Learned estimates of DFT results for possibly hypothetical materials.

Q: What does ML-r2SCAN+rVV10 shifted to the HSE06 gap give for Cd4SnSe6 [Cc, #9]?
A: The birefringence at 589 nm is 0.059.

Task: estimate the ML-r2SCAN result for ordered Rb1.5K1.5P [P3m1, #156] (at 300 K).
Answer: frequency below which heat is carried (50%) 28.2 cm-1

Task: estimate the ML-r2SCAN result for VP2O7 [P-6, #174].
Answer: elastic constant (C12) 38 GPa

Task: estimate the ML-r2SCAN result for In6AgIrPd4 [I4122].
Answer: interband ε2 (3 eV) 11.1